Estimated by a model fitted to DFT

Crystal & Case & Method & Remark & Result \\
\hline
c-In2O3 & complex of lithium in place of one indium atom and molybdenum substituting for indium & estimated HSE06 & shallow levels aren't counted & thermodynamic +1/0 level above the valence band 2.42 eV \\
β-Ga2O3 & Ti on the Ga site beside Sc substituting for Ga & ML-HSE06 & - & binding energy for Sc_Ga(0) + Ti_Ga(+1) → Sc_Ga–Ti_Ga(+1) 0.11 eV \\